A fitted model's guesses for real and hypothetical materials (not simulated directly).

When monoclinic Rb4CdI6 (P21/m, no. 11) is calculated with ML-r²SCAN and r²SCAN+rVV10, the clamped-ion dielectric permittivity ε(∞) is 3.07. We ran ML-r²SCANh on Zn2SeS (I-42d) and found that its clamped-ion dielectric permittivity ε(∞) is 5.63. We ran ML-r²SCAN and r²SCAN+rVV10 on tetragonal Rb4HfS4 (I-42m, no. 121) and found that its clamped-ion dielectric permittivity ε(∞) is 3.21. When CrV2O6 (C2) is calculated with ML-HSE06 hybrid DFT, the clamped-ion dielectric permittivity ε(∞) is 4.40.